Estimates, from a fitted model

Columns: ML-estimated lattice constant c [Å]; ML-estimated room-temperature thermal conductivity [W/(m K)]
YGaCl4O (I-4), 10.79, 1.24
PbLi₆Fe₃I₂O₁₄ (R-3m), 14.20, 1.83
AlYO (P-62m), 9.07, 17.2
FeH₃Pb₃O₆ (R-3c), 8.13, 1.31
Nb₀.₈Ta₀.₂BO₄ (I4₁/amd), 5.65, 12.9
B₁.₁Rh₀.₉₈Lu₀.₀₂ (P6₃/mmc), 6.25, 29.7
BaSn₀.₄Ti₀.₆O₃ (P4mm), 6.09, 3.52
Co₀.₀₂₂Ni₀.₅₂₈In₀.₀₅Sn₀.₄ (P6₃/mmc), 9.43, 29.9